| Compound | Space group | System | Theory | Remark | Result |
|---|---|---|---|---|---|
| wurtzite-derived Mg₂PN₃ | - | - | ML-DFT (r2SCAN) | - | static dielectric constant 9.3 |
| MgTe/Hg0.3125Cd0.6875Te on Hg0.6875Cd0.3125Se(001) | - | - | ML-HSE06 + spin-orbit coupling | this method failed a lab check | conduction band offset ΔE_c (positive if lower in MgTe) -1.29 eV |
| TaSe₃(001) on a CoAl₂O₄(110) substrate | - | - | ML-r2SCAN+rVV10 | this method failed a lab check | interfacial work of separation 0.53 J/m² |
| La₂TaCoO₆ | P2₁/c, #14 | V_O⁰ defect, O-rich | ML-DFT (r2SCAN) | - | defect formation enthalpy ΔH_f 5.86 eV |
| Co in Pd at 450 K | - | - | ML-DFT (r2SCAN) | - | ΔG_seg (bulk → GB) -0.17 eV |
| Cu on BeTe(001) | - | - | ML-DFT (r2SCAN) | - | interfacial energy per unit area (γ_int) 1.23 J/m² |
| YBi₂₄Ga₇O₄₈ | Cm, #8 | - | ML-r2SCAN and HSE06 | - | static dielectric constant 36.4 |
| crystalline Au3Ta on amorphous Al2O3 | - | - | ML-DFT (r2SCAN) | a learned potential made the glass | W_sep (unrelaxed) 1.77 J/m² |
| CsSbO₃ | R3̄, #148 | - | ML-r2SCANh | - | ion-clamped dielectric constant 3.02 |
| Ba₀.₇Zn₀.₃O glass | - | - | ML-r2SCAN+rVV10 | a learned potential made the glass | per-atom formation energy -2.48 eV per atom |
| amorphous Al67La33 oxynitride with 24% N | - | - | ML-r2SCAN+rVV10 | a learned potential made the glass | Young's modulus of elasticity 115 GPa |
| HfTiF₇ | Amm2, #38 | - | ML-hybrid DFT (HSE06) | - | estimated energy band gap 3.26 eV |